formula, space group, functional, predicted band gap [eV]
K4Ru2OCl10, No. 2, ML-r2SCAN+rVV10, 0.68
La3Al2Co6P6Pt2, No. 139, ML-revTPSS, 0.00
Y3Ta3CoGe5, No. 25, ML-DFT-r2SCAN, 0.00
Pb16RhTi15O48, No. 107, ML-DFT-r2SCAN, 0.70
Zn2Ge3O8, No. 36, ML-DFT-r2SCAN, 2.64
TiCoGa, No. 189, ML-DFT-r2SCAN, 0.00
GaTaO4, No. 9, ML-DFT-r2SCAN, 3.77
Hf3Nb2Ti2N8, No. 12, ML-DFT-r2SCAN, 0.00
NiIr5, No. 65, ML-DFT-r2SCAN, 0.00
ZnCO3·5H2O, P-1, ML-r2SCAN+rVV10, 4.80
La5Tc4Rh, No. 55, ML-DFT-r2SCAN, 0.00
Hf3V6Co2Cu, Pmma, ML-DFT-r2SCAN, 0.00
LuCuIrPd, No. 12, ML-DFT-r2SCAN, 0.00
Sc5As4Se, No. 87, ML-DFT-r2SCAN, 0.00
Th4NiC2O2, Cmmm, ML-DFT-r2SCAN, 0.00
Cu3Ga2Ge2, No. 71, ML-DFT-r2SCAN, 0.00
Bi4InS7, No. 8, ML-DFT-r2SCAN, 0.00
Hg6PbO2, P-62m, ML-DFT-r2SCAN, 0.00
Ca4Cu4TeSe7, P63/m, ML-r2SCAN+rVV10, 0.00
FrLi3GaI7Br2, P1, ML-r2SCAN+rVV10, 1.76
HfSnMoP6, Pm, ML-r2SCAN+rVV10, 0.00
La2Lu20Hf6C3N27, P42/mmc, ML-DFT-r2SCAN, 0.00
TlPdAsS4, No. 140, ML-r2SCAN+rVV10, 0.97
BaKF5, No. 71, ML-DFT-r2SCAN, 1.79
Sc4TaAl3GeC2, No. 1, ML-DFT-r2SCAN, 0.00
Ta2PdC, No. 225, ML-DFT-r2SCAN, 0.00
TiNbV3Ir2Rh, Cmce, ML-DFT-r2SCAN, 0.00
GaSbSiSe2, No. 186, ML-r2SCAN+rVV10, 0.88
N3TiO6, Pcca, ML-r2SCAN+U, 1.20
La4Y2Cu3As3O6, Cmc21, ML-DFT-r2SCAN, 0.66
BaYZn3CoO7, No. 36, ML-r2SCAN+U, 1.67
Gd5Nb5V5Si9, No. 6, ML-DFT-r2SCAN, 0.00